Estimated by a model fitted to DFT

Formula & Symmetry & System & Method & Result \\
\hline
SiC & P63mc & vanadium migration by the vacancy mechanism, 4H, on C's site, paired with a vacancy of C, charge +2 & surrogate r2SCAN & migration barrier 5.39 eV \\
TaN & - & Au_N–V_N complex, WC-type & estimated r2SCAN & diffusion barrier 4.83 eV \\
zinc-blende GaAs & - & O substituting As and migrating via a As vacancy, q = 0 & ML-r2SCAN & diffusion barrier 2.58 eV \\
zinc-blende CdTe & - & S interstitial, q = +2 & ML-r2SCAN & energy barrier for diffusion (excluding formation) 0.71 eV \\
bulk 2H-MoS2 & - & 0 state of the interstitial Te atom & ML-estimated r2SCAN & hopping barrier for long-range diffusion 0.95 eV \\
AlN & P63mc & Cl migration by the vacancy mechanism, wurtzite, on N's site, paired with a vacancy of N, charge +3 & ML-r2SCAN & rate-limiting migration barrier 4.57 eV \\
BAs & F-43m & palladium migration by the interstitial mechanism, zinc-blende, charge 0 & surrogate HSE06 & rate-limiting migration barrier 1.12 eV \\
TiC & - & Hf(Ti) diffusing via V(Ti), rock-salt & ML-estimated r2SCAN & migration barrier 5.42 eV \\
ZnS & - & Ta_Zn-V_Zn pair, q = +1, zinc-blende & ML-HSE06 & migration energy 1.74 eV \\
ZnSe & - & 0 state of interstitial Be atoms, zinc-blende & ML-r2SCAN & migration barrier 0.79 eV \\
Al2O3 & - & +1 state of the interstitial Hf atom, θ-phase & ML-HSE06 & migration barrier 1.59 eV \\
orthorhombic YF3 & - & diffusing Pt interstitials with charge +2 & ML-HSE06 & energy barrier for diffusion (excluding formation) 1.91 eV \\
BeO & P63mc & Zr_Be–V_Be complex carrying total charge -2, wurtzite & ML-estimated HSE06 & energy barrier for diffusion (excluding formation) 2.44 eV \\
Cu2O & Pn-3m & migration of interstitial iron, cuprite, charge 0 & estimated HSE06 & hopping barrier for long-range diffusion 0.5 eV \\
litharge-type SnO & - & C interstitial in charge state +2 & ML-predicted r2SCAN & long-range migration barrier 1.07 eV \\
La2O3 & - & P_O bound to a nearest-neighbour O vacancy with charge -1, hexagonal & ML-predicted r2SCAN & migration energy 2.76 eV \\